| crystal | symmetry | method | distance to the next valence band of its spin [eV] |
|---|---|---|---|
| EuSb2BeO5 | P2_1/c | ML-r2SCAN | 0.000 |